{"formula": "a-Pt54Co16B30", "xc": "ML-r2SCAN meta-GGA", "remark": "a learned potential made the glass", "mass density [g/cm³]": 14.21}
{"formula": "melt-quenched amorphous 78.6La2O3–21.4BaO (mol%)", "xc": "ML-r2SCAN+rVV10", "remark": "a learned potential made the glass", "mass density [g/cm³]": 6.04}
{"formula": "melt-quenched amorphous 54.2HfO2–34.4ZrO2–7.3SiO2–4.2Y2O3 (mol%)", "xc": "ML-r2SCAN+rVV10", "remark": "a learned potential made the glass", "mass density [g/cm³]": 7.37}
{"formula": "melt-quenched amorphous Sb33Nb28Se29Te10", "xc": "ML-r2SCAN+rVV10", "remark": "a learned potential made the glass", "mass density [g/cm³]": 5.96}